ML estimates for known or invented materials (not simulated directly).

Calculations on MgScGe2Ru [C2/m] with ML-DFT-r2SCAN yield a ħω of the lowest plasmon of 17.2 eV.
Calculations on Ca2Cu2Ag [P4/mbm, no. 127] with ML-DFT-r2SCAN yield a ħω of the lowest plasmon of 8.7 eV.
Calculations on Ga6Co3Cu3W3N8 [P4/mmm, no. 123] with ML-DFT-r2SCAN yield a ħω of the lowest plasmon of 16.6 eV.
With ML-DFT-r2SCAN, we obtain for Ir2Sb3 [R-3c] a ħω of the lowest plasmon of 18.2 eV.
Calculations on La2Au3PtGe4 [P-3m1, no. 164] with ML-DFT-r2SCAN yield a ħω of the lowest plasmon of 13.4 eV.
Calculations on Mg3Sc3Co7Ge6 [P6_3/mmc, no. 194] with ML-DFT-r2SCAN yield a ħω of the lowest plasmon of 17.4 eV.
Calculations on ScAgSn4 [P6/m, no. 175] with ML-DFT-r2SCAN yield a ħω of the lowest plasmon of 13.2 eV.
With ML-DFT-r2SCAN, we obtain for Li5CeFeSi4 [Pm, no. 6] a ħω of the lowest plasmon of 14.7 eV.
With ML-DFT-r2SCAN, we obtain for La2PtZn3Sn4 [P-4m2, no. 115] a ħω of the lowest plasmon of 12.8 eV.
Calculations on Co4GaSe8 [F-43m] with ML-DFT-r2SCAN yield a ħω of the lowest plasmon of 20.5 eV.
Calculations on Ti2ReSi6Mo3Au6 [I4/mmm, no. 139] with ML-DFT-r2SCAN yield a ħω of the lowest plasmon of 18.3 eV.
Calculations on InMg7 [I4/mmm, no. 139] with ML-DFT-r2SCAN yield a ħω of the lowest plasmon of 11.2 eV.